compound; symmetry; system; functional; result
Ba2AgZn3Ru4; Amm2, no. 38; -; ML-r²SCAN; plasmonic figure of merit −ε′/ε″ at 633 nm 0.09
C8H11NbO7; P-1, no. 2; -; ML-r2SCAN+rVV10 shifted to the HSE06 gap; long-wavelength refractive index 1.78
La2RuIr3Ge4; P-4m2; -; ML-r²SCAN; imaginary part of the interband dielectric function at 2 eV 16.3
BaScGa3O7; Cmm2, no. 35; at 300 K; ML-r²SCAN; median mean free path of heat carriers 24.6 nm